Ni2Ga2Sr (Immm); ML-HSE06; estimated band gap: 0.00 eV
a-WZrSe (atomic ratio W:Zr:Se = 17:15:68); ML-r²SCAN (remark: a learned potential made the glass); static dielectric constant: 14.5
SnYSbO$_{6}$ (#149); ML-r²SCAN; shear modulus: 75 GPa
Zn$_{6}$Ba$_{15}$As$_{9}$P$_{2}$ (#156); ML-r²SCAN; formation energy: -1.10 eV per atom
VRb$_{2}$KIN$_{5}$ (#122); ML-r2SCAN+rVV10; hole mass: 2.24 m_e
P63/m PrBr3(10-10) on R-3m TlSbTe2(10-11); ML-r2SCAN+rVV10 with HSE06 band edges (remark: 4f levels left out); valence offset (film less substrate): -3.08 eV
CoAsO4 (Imma), Co and As on each other's sites, charge: 0; ML-r2SCAN+U; energy to exchange two nearby atoms: 2.01 eV
YCaIO$_{6}$(001) surface (#10); ML-r²SCAN; surface energy: 0.96 J/m²
Ga$_{2}$SiO$_{4}$F$_{2}$ (#62); ML-r2SCAN+D4; shear modulus: 87 GPa
MgGeAs$_{2}$(100)/InGaSb$_{2}$(001) [zincblende (100)] heterointerface; ML-r2SCAN+rVV10 with HSE06 band edges; valence offset (film less substrate): -0.65 eV
Hg$_{2}$NiF$_{6}$ (mercury nickel fluoride) (#147), 300 K; ML-r2SCAN+U; isotopically pure lattice thermal conductivity: 2.10 W/(m K)
Rb$_{3}$KNp$_{2}$Te$_{6}$ (rubidium potassium neptunium telluride) (#14), (010) facet; ML-r2SCAN+rVV10; ionization energy: 3.80 eV